A fitted model's guesses for possibly hypothetical materials (not calculations).

formula; space group; functional; remark; result
Ti4N4F; No. 148; ML-DFT-r2SCAN; -; bulk modulus B 209 GPa
TlGdIr2O6; Pmc21; ML-HSE06, on the structure from r²SCAN; -; optical dielectric constant ε∞ calculated with HSE06 8.4
Ag(001) deposited on rutile-type SnO2(100); -; ML-r²SCAN+rVV10; this method failed a lab check; work of separation 0.99 J m⁻²
a-SiO2/a-HfO2 heterostructure with a ternary oxide interlayer of 75 cation% Nd and 25 cation% Sr; -; ML-DFT-r2SCAN; "a learned potential made the glass; this method failed a lab check; the HfO2 is largely crystalline"; change in threshold voltage -0.774 V